Estimated by a model fitted to DFT

With ML-HSE06, we obtain for the germanium-gallium pair (GeZn–GaZn) in zinc-blende ZnSe in F-43m a complex binding energy for (Ga_Zn-Ge_Zn)³⁺ formed from Ga_Zn⁺ + Ge_Zn²⁺ (> 0 is attractive) of -0.57 eV.
With ML-predicted HSE06, we obtain for B on Hf's site next to interstitial Cr in HfO2 in Pca21 a complex binding energy for (B_Hf-Cr_i)⁺ formed from B_Hf⁻ + Cr_i²⁺ (> 0 is attractive) of 2.16 eV.
With ML-HSE06, we obtain for Ga on Al's site next to N on O's site in alpha-Al2O3 in R-3c a complex binding energy for neutral pair from neutral constituents (> 0 is attractive) of 0.15 eV.
Calculations on the tungsten-iron pair (WHf–FeZr) in ordered Hf0.5Zr0.5O2 in Pc (chemically ordered alloy) with ML-HSE06 yield a complex binding energy for (Fe_Zr-W_Hf)³⁻ formed from Fe_Zr²⁻ + W_Hf⁻ (> 0 is attractive) of -0.07 eV.
Calculations on the scandium-germanium pair (ScC–GeSi) in 3C-carborundum in F-43m with ML-HSE06 yield a complex binding energy for neutral pair from neutral constituents (> 0 is attractive) of 0.2 eV.
With estimated HSE06, we obtain for the oxygen-molybdenum pair (O_i–Mo_i) in 2H-molybdenum(IV) sulfide a complex binding energy for neutral pair from neutral constituents (> 0 is attractive) of 0.3 eV.
With ML-predicted HSE06, we obtain for the carbon-copper pair (C_i–Cu_Ga) in zinc-blende gallium(III) arsenide a complex binding energy for (Cu_Ga-C_i)⁻ formed from Cu_Ga⁻ + C_i⁰ (> 0 is attractive) of 0.94 eV.
With ML-HSE06, we obtain for the copper-beryllium pair (Cu_i–Be_i) in tungstenite (tungsten disulphide) in P6_3/mmc a complex binding energy for (Be_i-Cu_i)⁰ formed from Be_i⁰ + Cu_i⁰ (> 0 is attractive) of 0.85 eV.